Approximate values: calculated results with some random noise added.

In this work, the upper bound on the migration barrier (in all three dimensions) for interstitial iron diffusion in wurtzite aluminium nitride (net charge 0, unpaired electrons: 2) (remark: 2 of the search's elastic bands or relaxations gave no result, which could hide a lower path) at the approximate r2SCAN level is 1.8 eV.
Result for B migration by the vacancy mechanism in TiSi2 (Fddd, C54, on Si's site, paired with a vacancy of Si), approximate r2SCAN level, upper bound on the migration barrier (in all three dimensions): 1.08 eV.
According to approximate r2SCAN, the upper bound on the migration barrier (in all three dimensions) for vacancy-mediated tin diffusion on the ruthenium sublattice in hcp elemental ruthenium equals about 2.4 eV.
The entry for vacancy-mediated lanthanum diffusion on the tin sublattice in rutile tin(IV) oxide (net charge -5) (remark: The guest and the vacancy have formal charges of one sign, so they may repel, and be kept together only by the definition) records the approximate r2SCAN upper bound on the migration barrier (in all three dimensions) as about 4.17 eV.
